Surrogate-model predictions

According to ML-r2SCAN+rVV10, LaCd(110) on top of tetragonal BaTiO3(100) (remark: this method failed a lab check: work of separation) has a work of interfacial separation of 2.5 J/m².
According to ML-r2SCAN+rVV10, Im-3m Mo(110) on P63/mmc TlInS2(10-12) (remark: this method failed a lab check: work of separation) has a work of interfacial separation of 2.16 J/m².
According to ML-r2SCAN+rVV10, Fe(110) on top of Ni3S2(10-11) has a work of interfacial separation of 2.98 J/m².
According to ML-r2SCAN+rVV10, Ta2C(10-10) on top of ZrN(100) has a work of interfacial separation of 3.71 J/m².
According to ML-r2SCAN+rVV10, F-43m GaN(110) on P63/mmc SrAgP(10-10) has a work of interfacial separation of 1.09 J/m².
According to ML-r2SCAN+rVV10, NdS2(100) on top of ZnSe(100) has a work of interfacial separation of 0.92 J/m².
According to ML-r2SCAN+rVV10, Fm-3m Ni(100) on P6/mmm YSi2(11-20) has a work of interfacial separation of 3.79 J/m².
According to ML-r2SCAN+rVV10, TbMg(110) on top of NbP(103) has a work of interfacial separation of 2.57 J/m².
According to ML-r2SCAN+rVV10, TiC(100) on top of ZrSi2(010) has a work of interfacial separation of 2.69 J/m².
At the ML-r2SCAN+rVV10 level, P4/nmm SrHCl(001) on Fd-3m ZnRh2O4(100) shows a work of interfacial separation of 1.22 J/m².
According to ML-r2SCAN+rVV10, MoN(10-10) on top of TbN(100) (remark: this method failed a lab check: work of separation) has a work of interfacial separation of 2.31 J/m².
At the ML-r2SCAN+rVV10 level, CaCN2(01-12) on top of GaP(100) shows a work of interfacial separation of 0.77 J/m².